- Ca5Sb3H in P3: ML-r2SCAN r2SCAN gap without the coupling 1.06 eV
- Ba2LaAg5S6 in C2/m: ML-r2SCAN r2SCAN gap without the coupling 1.78 eV
- Fr3Ca2H7 in I4/mmm: ML-r2SCAN r2SCAN gap without the coupling 3.26 eV
- C12H19NNiSi in P-1: ML-r2SCAN r2SCAN gap without the coupling 2.53 eV
- SrMg8Cd7O16 in P-1: ML-r2SCAN r2SCAN gap without the coupling 1.89 eV
- CaAl2Se4 in P4/nbm: ML-r2SCAN r2SCAN gap without the coupling 3.16 eV
- SrLaMgAl2Si3O12(OH) in P21/m: ML-r2SCAN r2SCAN gap without the coupling 5.50 eV
- LiAgTe in Pmn21: ML-r2SCAN r2SCAN gap without the coupling 1.35 eV
- Tl3Tm2AsS6 in C2/m: ML-r2SCAN (remark: 4f levels left out) r2SCAN gap without the coupling 0.89 eV
- K3Ba3SbAs2 in P-62m: ML-r2SCAN r2SCAN gap without the coupling 1.04 eV
- KHg2NpO5 in Immm: ML-r2SCAN r2SCAN gap without the coupling 1.09 eV
- Rb3LaBi2Se6 in C2/m: ML-r2SCAN r2SCAN gap without the coupling 2.34 eV